Estimated by a model fitted to DFT

[estimated HSE06] 2H-MoS2 (space group P63/mmc), nearest-neighbor pair of W on the Mo site and a Ga_S substitution: binding energy of the pair in charge state 0 = 0.14 eV
[ML-predicted HSE06] InGaZnO4 (space group P2/m), Sn at an In site paired with an extra, interstitial Ga atom, an ordered alloy (remark: shallow levels aren't counted): thermodynamic charge transition level (+4/+2) from the valence band = 2.02 eV
[ML-predicted HSE06] o-HfO2 (space group Pca21), complex of one Mn atom in an interstitial position and a vacancy left by a missing O atom at nearest-neighbour separation (remark: shallow levels aren't counted): (+4/+3) level measured from the valence band maximum = 2.18 eV
[ML-predicted HSE06] low quartz (SiO2), Cd_Si-V_O complex (remark: shallow levels aren't counted): thermodynamic 0/-1 level above the valence band = 4.06 eV